Surrogate-model predictions for known or invented materials (not simulated directly)

ML-r²SCAN with HSE06's shift predicts that glassy SiO2–B2O3–GeO2–BaO (42.5 mol% SiO2, 14.9 mol% B2O3, 23 mol% GeO2, 19.5 mol% BaO) (remark: a learned potential made the glass; this method failed a lab check) has a predicted Tauc band gap of 5.8 eV.